Machine-learning estimates, not calculations

Crystal & Space group & System & Method & Remark & Result \\
\hline
diamond cubic Si & Fd-3m & O interstitial paired with a single Ag atom replacing Si at nearest-neighbour distance & ML-predicted HSE06 & - & binding energy (positive if they attract) (Ag_Si(-1) + O_i(0) → Ag_Si–O_i(-1)) 0.5 eV \\
α-quartz SiO2 & P3221 & complex of substitutional C on the O sublattice and P in place of one O atom & ML-HSE06 & - & association energy for C_O(0) + P_O(-1) → C_O–P_O(-1) 2.2 eV \\
bulk 2H-WSe2 & - & single Mo atom replacing W directly beside the Ca_W substitutional defect & ML-predicted HSE06 & shallow levels aren't counted & energy of the -2/-3 transition below the conduction band bottom 0.34 eV \\
B3 AlAs & - & oxygen in place of one arsenic atom next to a Sn_Al substitution & ML-HSE06 & - & fixed-charge binding energy (q = +2) -0.3 eV \\
wurtzite ZnO & - & Ga substituting for O paired with a Sn atom occupying a Zn site & surrogate HSE06 & - & neutral-state association energy 3.16 eV \\
3C-GaP & - & F-on-P substitution directly beside an extra C atom between lattice sites & ML-estimated HSE06 & - & binding energy evaluated at the valence band's top 0.99 eV \\
wurtzite AlN & - & single B atom replacing Al directly beside an extra Li atom between lattice sites & ML-predicted HSE06 & shallow levels aren't counted & (+1/-1) level measured from the valence band maximum 5.2 eV \\
α-Al2O3 & - & first-neighbour pair formed by one Ca atom in place of a host Al atom and Be occupying one Al site & surrogate HSE06 & - & binding energy in the neutral charge state 1.14 eV \\
bixbyite Sc2O3 & - & Al_Sc-P_Sc complex & ML-predicted HSE06 & - & binding energy (positive if they attract) (Al_Sc(0) + P_Sc(+2) → Al_Sc–P_Sc(+2)) 0.53 eV \\
monoclinic HfO2 & P21/c & As_O-In_Hf complex & ML-estimated HSE06 & - & binding energy (positive if they attract) (As_O(+3) + In_Hf(-1) → As_O–In_Hf(+2)) 1.43 eV \\
wurtzite GaN & - & Sc-on-Ga substitution with Ta at a site normally held by Ga as its nearest neighbour & ML-estimated HSE06 & - & charge-neutral pair binding energy 0.28 eV \\
diamond & - & Mg in interstitial configuration with charge 0 & ML-r2SCAN & - & long-range migration barrier 2.02 eV \\